Estimates from a network trained on simulations for materials that may not exist (not first-principles results).

As2Ca4CuSn5Ti10 (Cm) by ML-r²SCAN -> best-axis ρλ 31.2 ×10⁻¹⁶ Ω m²
FeInNb4O13 (P-3m1) by ML-r²SCAN -> pressure derivative of the band gap 14 meV/GPa